1. PtAg4Au (P4/mmm): ML-PBEsol B0 143 GPa
2. RePt23Si8 (P4/mmm): ML-r2SCAN B0 253 GPa
3. Ba3Ca3V8Zn3Ni3O32 (P21/c): ML-r²SCAN+U B0 92 GPa
4. ordered Cs0.5K0.5Mg0.5Zn0.5F3 (Cmcm): ML-r2SCAN B0 65 GPa
5. Ba3AgAu (Pnma): ML-r2SCAN B0 19.7 GPa
6. HfBe2GaGeRu4 (P-42m): ML-r2SCAN B0 220 GPa
7. LiEuCrReO7 (Im-3): ML-r2SCAN B0 169 GPa
8. MgSc3Ga2Co6Si4 (P-6m2): ML-r2SCAN B0 133 GPa
9. Ba3PbCr4(NO4)8 (C2/m): ML-r²SCAN+U B0 33.1 GPa
10. NiRe3 (Fm-3m): ML-r2SCAN B0 344 GPa
11. Ca7Sb3O2 (I4/mmm): ML-r²SCAN+rVV10 B0 56 GPa
12. Hf8MgRa9Te36 (R-3m): ML-r2SCAN B0 31.8 GPa
13. MoNi4P (Pmma): ML-r2SCAN B0 239 GPa
14. MgHfCu2 (Pc): ML-r2SCAN B0 106 GPa
15. Re4CN (P-6m2): ML-r2SCAN B0 367 GPa
16. MgTaW2SO9 (P-1): ML-r2SCAN B0 103 GPa